# A fitted model's guesses for real and hypothetical materials

When amorphous Ge58Al42 oxide is calculated with ML-r2SCAN meta-GGA (remark: a learned potential made the glass), the formation energy is -2.49 eV/atom.
We ran ML-r2SCAN meta-GGA on aluminum scandium oxynitride glass (Al0.57Sc0.43O1.348N0.101) (remark: a learned potential made the glass) and found that its formation energy is -3.19 eV/atom.
We ran ML-r2SCAN meta-GGA on amorphous La58Si30Ti12 oxynitride with 13% N (remark: a learned potential made the glass) and found that its formation energy is -3.17 eV/atom.
We ran ML-r2SCAN meta-GGA on silicon aluminum oxynitride glass (Si0.63Al0.37O1.32N0.33) (remark: a learned potential made the glass) and found that its formation energy is -2.54 eV/atom.
When Al0.74Ge0.26Ox glass is calculated with ML-r2SCAN meta-GGA (remark: a learned potential made the glass), the formation energy is -2.83 eV/atom.
We ran ML-r2SCAN meta-GGA on amorphous Si77Ta17Al6 oxynitride with 20% N (remark: a learned potential made the glass) and found that its formation energy is -2.46 eV/atom.
We ran ML-r2SCAN meta-GGA on Si0.45Sr0.35Al0.2Ox glass (remark: a learned potential made the glass) and found that its formation energy is -3.15 eV/atom.
When lanthanum tantalum silicon titanium oxynitride glass (La0.35Ta0.31Si0.27Ti0.07O1.011N0.646) is calculated with ML-r2SCAN meta-GGA (remark: a learned potential made the glass), the formation energy is -2.46 eV/atom.
We ran ML-r²SCAN+D3 on Sb–Te–Se glass (33 at.% Sb, 26 at.% Te and 41 at.% Se) (remark: a learned potential made the glass) and found that its formation energy is -0.09 eV/atom.
When Ga–Ge–As–Sb–Se glass (9 at.% Ga, 5 at.% Ge, 24 at.% As, 56 at.% Sb and 6 at.% Se) is calculated with ML-r²SCAN+D3 (remark: a learned potential made the glass), the formation energy is -0.06 eV/atom.
When Al–Sb–Te–Se glass (15 at.% Al, 14 at.% Sb, 47 at.% Te and 24 at.% Se) is calculated with ML-r²SCAN+D3 (remark: a learned potential made the glass), the formation energy is -0.23 eV/atom.
When amorphous Ge21Ga7As29S43 is calculated with ML-r²SCAN+D3 (remark: a learned potential made the glass), the formation energy is -0.18 eV/atom.
When silicon aluminum strontium oxynitride glass (Si0.65Al0.3Sr0.05O1.015N0.523) is calculated with ML-r2SCAN meta-GGA (remark: a learned potential made the glass), the formation energy is -2.29 eV/atom.
When Ga–Te–S glass (15 at.% Ga, 17 at.% Te and 68 at.% S) is calculated with ML-r²SCAN+D3 (remark: a learned potential made the glass), the formation energy is -0.17 eV/atom.
When Ga–Si–Te–S glass (25 at.% Ga, 9 at.% Si, 32 at.% Te and 34 at.% S) is calculated with ML-r²SCAN+D3 (remark: a learned potential made the glass), the formation energy is -0.41 eV/atom.
When SiTaOx glass (Si:Ta = 82:18) is calculated with ML-r2SCAN meta-GGA (remark: a learned potential made the glass), the formation energy is -2.92 eV/atom.